Machine-learning estimates, not calculations

formula & theory & remark & result \\
\hline
YGa2(10-11) deposited on Ti2AlC(0001) & ML-predicted r2SCAN+rVV10 & - & work of separation (WoS) 3.31 J/m^2 \\
I4mm BaSrTi2O6(100) [perovskite (110)] on Cmcm Sr2Ta2O7(010) & ML-predicted r2SCAN+rVV10 & - & work of separation (WoS) 0.99 J/m^2 \\
Ti5Te4(110) deposited on UO2F2(0001) & ML-predicted r2SCAN+rVV10 & this method failed a lab check: work of separation & work of separation (WoS) 0.7 J/m^2 \\
P21/c MoO2(100) on I4/mcm W5Si3(101) & ML-predicted r2SCAN+rVV10 & - & work of separation (WoS) 2.41 J/m^2 \\
I-42d AgGaSe2(101) on Fd-3m Ge(111) & ML-predicted r2SCAN+rVV10 & - & work of separation (WoS) 1.13 J/m^2 \\
In(101) deposited on VB(001) & ML-predicted r2SCAN+rVV10 & - & work of separation (WoS) 2.45 J/m^2 \\
Pt(100) deposited on Ti2GaC(0001) & ML-predicted r2SCAN+rVV10 & - & work of separation (WoS) 6.89 J/m^2 \\
Pb2OClF(010) deposited on MgO(100) & ML-predicted r2SCAN+rVV10 & - & work of separation (WoS) 0.27 J/m^2 \\
cubic La2O3(110) deposited on ZnAl2O4(110) & ML-predicted r2SCAN+rVV10 & - & work of separation (WoS) 1.72 J/m^2 \\
Fm-3m SnTe(100) on P-3m1 PtS2(0001) & ML-predicted r2SCAN+rVV10 & - & work of separation (WoS) 0.41 J/m^2 \\
Ag(001)/AlN(11−20) (wurtzite structure) stack & ML-predicted r2SCAN+rVV10 & this method failed its lab check & interfacial cleavage energy 1.19 J/m^2 \\
Ru(0001)/Ti-ended Ti3SiC2(0001) (312 MAX structure) stack & ML-predicted r2SCAN+rVV10 & this method has passed no lab check, and failed one on pairs that react & interfacial cleavage energy 5.56 J/m^2 \\
NiAl(110) on WO2(111) (tugarinovite structure) & ML-predicted r2SCAN+rVV10 & this method has passed no lab check, and failed one on pairs that react & interfacial cleavage energy 1.96 J/m^2 \\
Ba(110)/Ga2O3(11−20) (corundum structure) stack & ML-predicted r2SCAN+rVV10 & this method failed a lab check: a work of adhesion's change between two substrates & interfacial cleavage energy 2.05 J/m^2 \\
HoS(100) deposited on δ-NbN(100) & ML-predicted r2SCAN+rVV10 & - & work of separation (WoS) 1.51 J/m^2 \\
Sc(0001)/MoN(10−10) (δ-MoN structure) stack & ML-predicted r2SCAN+rVV10 & this method has passed no lab check, and failed one on pairs that react & interfacial cleavage energy 3.83 J/m^2 \\